Machine-learning estimates, not calculations

{"formula": "carborundum", "sg": "P6_3mc", "case": "In diffusing interstitially, 4H, triply positive", "xc": "ML-predicted r2SCAN", "migration barrier [eV]": 2.14}
{"formula": "HfO2", "sg": "P21/c", "case": "Pd migration by the interstitial mechanism, monoclinic, charge 0", "xc": "estimated r2SCAN", "migration barrier [eV]": 2.34}